{"formula": "amorphous La2O3-SiO2-In2O3 (31.9 mol% La2O3 and 16.3 mol% In2O3, balance SiO2)", "xc": "ML-r2SCAN+rVV10", "remark": "a learned potential made the glass", "density [g/cm³]": 5.24}
{"formula": "amorphous Ti79Mg12La9 oxynitride with 49% N", "xc": "ML-r2SCAN+rVV10", "remark": "a learned potential made the glass", "density [g/cm³]": 4.33}
{"formula": "amorphous Zn52Ga40Sn8 oxide", "xc": "ML-r2SCAN+rVV10", "remark": "a learned potential made the glass", "density [g/cm³]": 5.52}
{"formula": "amorphous Mg77B19Ba4 oxynitride with 45% N", "xc": "ML-r2SCAN+rVV10", "remark": "a learned potential made the glass", "density [g/cm³]": 2.89}
{"formula": "amorphous Ga13Se52Te35", "xc": "ML-r2SCAN+rVV10", "remark": "a learned potential made the glass", "density [g/cm³]": 5.02}
{"formula": "amorphous MgO-doped Al2O3 (19.8 mol% MgO)", "xc": "ML-r2SCAN+rVV10", "remark": "a learned potential made the glass", "density [g/cm³]": 3.13}
{"formula": "amorphous Ga2O3-Ta2O5 (47 mol% Ta2O5, balance Ga2O3)", "xc": "ML-r2SCAN+rVV10", "remark": "a learned potential made the glass", "density [g/cm³]": 6.45}
{"formula": "amorphous Co66Cu16Nb11B7", "xc": "ML-r²SCAN", "remark": "a learned potential made the glass", "density [g/cm³]": 8.73}